SrRh2Sb4 [Fddd], (100) surface
functional: ML-r2SCAN
work function: 4.09 eV

La3GeTe2 [Immm], (103) surface
functional: ML-r2SCAN+rVV10
work function: 3.01 eV

tetragonal VPd5Cu2 [I4/mmm, #139], (101) face
functional: ML-r2SCAN
work function: 4.61 eV

orthorhombic RuSi2 [Fddd, #70], (011) face
functional: ML-r2SCAN
work function: 4.95 eV